Within ML-r²SCAN, Sr3HfV2O9 (No. 164) is found to have a formation energy of -3.2 eV per atom.

Within ML-r²SCAN, Zr3NbCo3CuSi4Ge4 (No. 1) is found to have a formation energy of -0.6 eV per atom.

Within ML-r²SCAN, BaRuIrB2 (No. 15) is found to have a formation energy of -0.4 eV per atom.

K4Zr6Al2Te3Se3 (P-6m2) was studied in ML-r2SCAN+rVV10, where its formation energy equals -1.1 eV per atom.